Estimated by a model fitted to DFT

With estimated HSE06, we obtain for the tin–lanthanum complex (Sn<sub>Ti</sub>–La<sub>Ti</sub>) in anatase (titanium dioxide) a pairing energy for (La<sub>Ti</sub>-Sn<sub>Ti</sub>)[+] formed from La<sub>Ti</sub>[+] + Sn<sub>Ti</sub>[0] (energy cost of separating the pair) of 0.05 eV.
With surrogate HSE06, we obtain for the lithium–aluminum complex (Li<sub>i</sub>–Al<sub>Ge</sub>) in argutite (germania) a pairing energy for (Al<sub>Ge</sub>-Li<sub>i</sub>)[0] formed from Al<sub>Ge</sub>[−] + Li<sub>i</sub>[+] (energy cost of separating the pair) of 0.52 eV.
With estimated HSE06, we obtain for the strontium–gallium complex (Sr<sub>Al</sub>–Ga<sub>Al</sub>) in sapphire (aluminum oxide) a pairing energy for (Ga<sub>Al</sub>-Sr<sub>Al</sub>)[3−] formed from Ga<sub>Al</sub>[2−] + Sr<sub>Al</sub>[−] (energy cost of separating the pair) of -0.48 eV.
Calculations on the nitrogen–beryllium complex (N<sub>S</sub>–Be<sub>W</sub>) in tungstenite (tungsten disulfide) (P6<sub>3</sub>/mmc, hexagonal) with estimated HSE06 yield a pairing energy for (Be<sub>W</sub>-N<sub>S</sub>)[−] formed from Be<sub>W</sub>[0] + N<sub>S</sub>[−] (energy cost of separating the pair) of 0.16 eV.